{"formula": "tetragonal AgZn2InS4", "sg": "No. 121", "case": "Ag–Zn exchange defect, charge: 0", "xc": "ML-DFT-r2SCAN", "antisite pair formation energy (nearby sites) [eV]": 0.31}
{"formula": "amorphous Al51Sn29W20 oxide", "xc": "ML-DFT-r2SCAN", "remark": "a learned potential made the glass", "static dielectric constant": 11.0}
{"formula": "GaAs0.9375Sb0.0625/Ge on Ge(001)", "xc": "ML-HSE06 with spin–orbit coupling", "remark": "this method failed a lab check", "E_c(second layer) - E_c(first layer) [eV]": 0.06}
{"formula": "In10Ga2Sn3Pd10", "sg": "P63/mmc", "xc": "ML-DFT-r2SCAN", "bulk elastic modulus [GPa]": 100}
{"formula": "hexagonal CaNi6B4", "sg": "No. 187", "xc": "ML-DFT-r2SCAN", "resistivity ρ at 300 K [uOhm cm]": 24.3}
{"formula": "Ca12MnAu6N4", "sg": "C2/m", "xc": "ML-DFT-PBEsol", "bulk elastic modulus [GPa]": 55}
{"formula": "Si0.6875Ge0.1875Sn0.125/AlP interface on a (110) Ge substrate", "xc": "ML-HSE06 with spin–orbit coupling", "remark": "this method failed a lab check", "E_c(second layer) - E_c(first layer) [eV]": -0.02}
{"formula": "Se impurity in Cu at T = 500 K", "xc": "ML-DFT-r2SCAN", "ΔG_seg at grain boundaries [eV]": -0.83}